Machine-learning estimates, not calculations

cubic NdPdBi(110) grown on orthorhombic ScAlN2(010) [wurtzite (10-10)]
functional: ML-r2SCAN+rVV10
interfacial work of separation: 1.7 J m-2

cubic ZrN(100) grown on tetragonal MoSi2(101)
functional: ML-r2SCAN+rVV10
interfacial work of separation: 2.4 J m-2